The reference value for the ML-estimated heat conductivity of RbSrSb is 0.013 W/(cm K).